- amorphous B57Si23Na20 oxynitride with 10% N: ML-r²SCAN (remark: a learned potential made the glass) DC dielectric constant 4.86
- CaMn₂PtNi₆ in Imm2, no. 44: ML-r²SCAN estimated band gap 0.00 eV